ML-r2SCAN meta-GGA predicts that Fe₂La₃Ca in C2/m, #12 has a heat of formation of 0.17 eV/atom.
ML-r2SCAN meta-GGA gives PdCoCaSb₂ in P4/nmm, #129 a heat of formation of -0.56 eV/atom.
ML-r2SCAN meta-GGA gives Y2AlS in C2/m a heat of formation of -1.33 eV/atom.
ML-r2SCAN meta-GGA gives TlHf₄C₃ in Pmm2, #25 a heat of formation of -0.82 eV/atom.